Output of a DFT surrogate

crystal; symmetry; case; method; remark; result
Ca3IrO5; Amm2, #38; -; ML-DFT (r2SCAN); -; elastic modulus c33 211 GPa
amorphous aluminum zirconium oxide (Al0.83Zr0.17O1.585); -; -; ML-r2SCAN+rVV10; a learned potential made the glass; bond length averaged over all bonds 1.881 Å
Cu2Bi2TeS3; C2, #5; -; ML-DFT (r2SCAN); -; electron–LO-phonon coupling constant αe 0.46
Ti3RhZn2; P4mm, #99; -; ML-DFT (r2SCAN); -; imaginary part of the interband dielectric function at 2 eV 25.3
RhTiF6; P-1, #2; -; ML-r2SCAN+U and HSE06; -; refractive index anisotropy (Δn) 0.089
Sc4Si2O7S3; I41/amd; Zn on Sc's site, in the growth that favours it most; ML-r2SCAN with HSE06 band edges; further charges may be stable; defect formation energy of the -1 charge state for EF at the valence band edge 2.42 eV
Sr2Ir2Cu15; R-3m, #166; -; ML-DFT (r2SCAN); -; net magnetization 0.001 μB/atom
I3Br2F15; C2/m, #12; -; ML-r2SCAN+rVV10 and r2SCAN; -; electron polaron binding energy Ep 244 meV